Cd2Sn2Se6 (space group C2/m) by ML-r2SCAN+rVV10 => incompressibility 31.7 GPa
silicon(IV) oxide (space group C2/c), (100)-oriented surface by ML-DFT (r2SCAN) => E_vac − E_VBM 8.09 eV
SrMo4O8(PO4)2 (space group I-42m), O vacancy (VO) by ML-hybrid DFT (HSE06) (remark: further charges may be stable) => (+1/0) charge transition level above the VBM 1.05 eV
Tl2CaUTe4 (space group P2/m), (100)-oriented surface by ML-r2SCAN+rVV10 => surface formation energy 0.39 J/m^2